Learned estimates of DFT results for possibly hypothetical materials.

ML-r²SCAN+rVV10 predicts that a cubic KBr(100)/orthorhombic CaNb2O4(011) stack (remark: this method failed a lab check) has an ideal work of separation (W_sep) of 0.59 J m⁻².
ML-r²SCAN+U predicts that CsCuDyCl6 (P-1) has a mh of 10.9 m₀.
ML-r2SCAN predicts that TiV3P4 (Pm-3m) has a plasma frequency ωp of 3.57 eV.
ML-r²SCAN+rVV10 gives the interface between Rh(111) and MoO2(−101) (tugarinovite structure) (remark: this method failed a lab check) a separation work of 1.85 J m⁻².
ML-r²SCAN+rVV10 with HSE06 band edges predicts that a cubic ZrW2(111) contact on cubic RbAu(110) (remark: this method failed a lab check) has an n-type barrier height of -0.08 eV.
ML-r2SCAN gives Ti2(CN2)N2 (P-3m1) a directionally averaged lattice thermal conductivity κl at 300 K for a monoisotopic composition (Peierls–Boltzmann equation, r2SCAN) of 4.4 W/mK.
ML-r²SCAN+rVV10 predicts that Cs12Ca4H15F5 (C2/m) has a mh of 3.3 m₀.
ML-r²SCAN+U gives Ca2Mo3O8 (Pnnm) an electron band mass of 7.5 m₀.
ML-r²SCAN with HSE06 band edges gives an In-on-Al antisite defect (In_Al) in ordered In0.875Al0.125P (F-43m) (in the growth that favours it most) (remark: further charges may be stable) a midgap formation energy of -0.13 eV.
ML-r²SCAN+rVV10 gives Pd3S2Cl12F16 (P2/c) a mh of 8.4 m₀.
ML-r²SCAN+rVV10 predicts that bilayer InTe2 (remark: this method failed a lab check) has a work of adhesion (Wad) of 0.337 J m⁻².
ML-r²SCAN+rVV10 predicts that Sr4SnBi6SbPd4 (P4/mmm) has a B0 of 59 GPa.
ML-r²SCAN+rVV10 with HSE06 band edges gives tetragonal TaBO4(100) covered by orthorhombic KCuO2(010) a valence band offset (film relative to the substrate) of 3.68 eV.
ML-r²SCAN+rVV10 gives Si0.56Ta0.34Al0.1O1.196N0.616 glass (remark: a learned potential made the glass) a Young modulus of 120 GPa.
ML-r²SCAN with HSE06's shift gives 35.7Sc2O3-45HfO2-19.4La2O3 glass (mol%) (remark: a learned potential made the glass; this method failed a lab check) an estimated optical gap E_opt from Tauc extrapolation of 5.40 eV.
ML-r²SCAN with HSE06 band edges predicts that the interface between PtSn and Ge(111) (remark: this method failed a lab check) has an n-type barrier height of 0.71 eV.
ML-r2SCAN gives GaAuRe2 (Pmmn) an estimated Eg of 0.00 eV.
ML-r2SCAN gives ErAuIn (P-62m) a shear modulus μ of 43.7 GPa.
ML-r²SCAN+rVV10 predicts that Cs4K4PoAsP (Immm) has a shear modulus μ of 6.8 GPa.
ML-r²SCAN+rVV10 gives Ti10Te9Au3Se4 (P-3) a B0 of 69 GPa.
ML-r2SCAN predicts that Ti58Cu35N7 glass (remark: a learned potential made the glass) has a density (d) of 5.90 g/cm^3.
ML-r²SCAN with HSE06 band edges predicts that Nd on Sr's site in Sr2SF2 (P-3m1) (in the growth that favours it most) (remark: further charges may be stable) has a midgap formation energy of -0.78 eV.
ML-r²SCAN+rVV10 with HSE06 band edges gives P63/mmc Sm(0001) on Fm-3m Na2O(110) (remark: this method failed a lab check; 4f levels left out) an n-type barrier height of 0.06 eV.
ML-r2SCAN predicts that FeRh14Ni (P4/mmm) has an estimated Eg of 0.00 eV.
ML-r²SCAN, quasi-harmonic to first order gives Zr2NiP2 (P63/mmc) a mean linear thermal expansion coefficient at 300 K from r2SCAN of 8.3 ppm/K.
ML-r2SCAN predicts that the (211) surface of Pt2MoZn2 (P4/mbm) has a workfunction of 4.71 eV.
ML-r2SCAN gives Hf3In2Ru (Cmmm) a plasma frequency ωp of 2.90 eV.
ML-BEEF-vdW, on RPBE's structures predicts that the (10-1) face of Pd5VC6 (C2/m) has a ΔE_ads of O* (DFT, BEEF-vdW) of 0.10 eV.
ML-r²SCAN with HSE06 band edges predicts that a vacancy on the F sublattice (V_F) in NaZn2Ag2F7 (Pnma) (remark: further charges may be stable) has a (0/−) thermodynamic transition level above the valence band edge of 3.17 eV.
ML-r²SCAN with HSE06's shift predicts that Ge45Sb7Se28Te20 glass (remark: a learned potential made the glass; this method failed a lab check) has an estimated optical gap E_opt from Tauc extrapolation of 0.54 eV.
ML-r²SCAN+rVV10 gives 61.8HfO2-21.2Al2O3-17ZrO2 glass (mol%) (remark: a learned potential made the glass) an energy of formation ΔEf of -3.56 eV per atom.
ML-r2SCAN predicts that the (100) surface of Sc3BiN (Pm-3m) has a workfunction of 3.00 eV.